All values below are estimates from a machine-learned model of what the named method would give, not calculations or measurements. Some random noise has been added.

In the case of a single vanadium interstitial paired with one Li atom in an interstitial position at nearest-neighbour distance in litharge-type SnO (remark: all defects neutral), the pair binding energy from surrogate HSE06 is about 1.14 eV.
Next is Sb occupying one Cd site with the V_Te defect as its nearest neighbour in zinc-blende CdTe (remark: all defects neutral), where surrogate HSE06 puts the defect-defect binding energy at 1.8 eV.
Surrogate HSE06 predicts the binding energy (neutral pair relative to its separate neutral parts, positive if bound) for the nearest-neighbour configuration of Sb on the Ge sublattice and a single S interstitial in quartz-type GeO2 to be 3.4 eV.
Estimated pairing energy (isolated neutral defects minus neutral pair, positive if bound) for the first-neighbour pair formed by one F atom in place of a host O atom and the S interstitial in α-Al2O3 (surrogate HSE06): about 3.77 eV.
At the surrogate HSE06 level, the neutral-pair binding energy (positive when the pair is more stable than its separate neutral parts) for a complex of Ca at a site normally held by Si and interstitial Nb at nearest-neighbour separation in SiO2 is 10.76 eV.
The defect-pair binding energy (all species neutral, positive for attraction) obtained with surrogate HSE06 for a pair of adjacent defects in 3C-SiC comprising Cl substituting for C and an extra Cr atom between lattice sites is 1.3 eV.
In this work, the neutral-pair binding energy (positive when the pair is more stable than its separate neutral parts) for Sr at a site normally held by Zn directly beside the Br-on-S substitution in ZnS at the surrogate HSE06 level is 0.5 eV.
Within the surrogate HSE06 approximation, the pairwise binding energy for one Ta atom in an interstitial position directly beside Si on the Ga sublattice in InGaAs2 (remark: all defects neutral) takes the value 0.4 eV.
For reference, the surrogate HSE06 pair binding energy for a defect pair in BeO with the S_O substitutional defect next to one H atom in place of a host O atom (remark: all defects neutral) is 0.1 eV.
Based on surrogate HSE06, the pair dissociation energy (energy needed to split the neutral pair into isolated neutral defects) for polar orthorhombic HfO2 containing a single Ca atom replacing Hf and C occupying one O site as nearest neighbours is estimated at 2.3 eV.
The predicted binding energy (separated minus paired, all defects neutral) for the In_Zr substitutional defect next to Sb occupying one O site in Hf0.5Zr0.5O2 in hafnia's polar orthorhombic form, with Hf and Zr in alternate (001) planes, using surrogate HSE06, is 3.0 eV.
Density functional theory with surrogate HSE06 puts the pair binding energy for MoS2 (P63/mmc) with P at a site normally held by S sitting right next to interstitial Ti (remark: all defects neutral) at 2.19 eV.
Result for Sr at a site normally held by Zn with interstitial Co as its nearest neighbour in ZnSe (F-43m) (remark: all defects neutral), surrogate HSE06 level, defect-defect binding energy: 0.65 eV.
If surrogate HSE06 is used for a single Ta atom replacing Zn and the V_S defect on neighbouring sites in ZnS, the resulting pair dissociation energy (energy needed to split the neutral pair into isolated neutral defects) is 1.8 eV.
Result for fluorite CeO2 with the Al_i defect sitting right next to an interstitial F atom (remark: all defects neutral), surrogate HSE06 level, defect-pair binding energy: 3.1 eV.
For the binding energy (cost of moving the two defects far apart, all species neutral) for a complex of a single Bi atom replacing O and substitutional C on the O site at nearest-neighbour separation in anatase TiO2, the surrogate HSE06 value is 2.2 eV.
